Values estimated by a neural network for real and hypothetical materials (not simulated directly).

ZrScSrSi2 (I-4m2) by ML-DFT-r2SCAN → bulk elastic modulus 71 GPa
La3Ba5S8 (R-3m) by ML-DFT-r2SCAN → bulk elastic modulus 58 GPa
Hf5Ge3B (P63/mcm) by ML-DFT-r2SCAN → bulk elastic modulus 148 GPa
Ce2Ni2In (P4/mbm) by ML-DFT-r2SCAN → bulk elastic modulus 78 GPa
WTi3Mg2La6O18 (Cm) by ML-r2SCAN+U → bulk elastic modulus 155 GPa
HgCuTa2Sr4O11 (P321) by ML-DFT-r2SCAN → bulk elastic modulus 112 GPa
ordered GaGe0.75Si0.25Se (R-3m) by ML-DFT-r2SCAN → bulk elastic modulus 29.8 GPa
lithium tetrachloroaluminate (I-4) by ML-r2SCAN+rVV10 → bulk elastic modulus 10.7 GPa
Ti10SrRaO22 (C2/c) by ML-DFT-r2SCAN → bulk elastic modulus 132 GPa
SrCaAsBr (R3m) by ML-r2SCAN+rVV10 → bulk elastic modulus 36.0 GPa
GaIn2Pd5 (Pbam) by ML-DFT-r2SCAN → bulk elastic modulus 151 GPa
Ir2Pd2Ge (P-3m1) by ML-DFT-PBEsol → bulk elastic modulus 238 GPa
Ga11LaSr2O20 (Cm) by ML-r2SCAN+rVV10 → bulk elastic modulus 118 GPa
MnSnN2 (R-3m) by ML-DFT-r2SCAN → bulk elastic modulus 165 GPa
Si2AlSn2 (C2/m) by ML-DFT-r2SCAN → bulk elastic modulus 58 GPa
TiMn3NiTe8 (P3m1) by ML-DFT-r2SCAN → bulk elastic modulus 37.1 GPa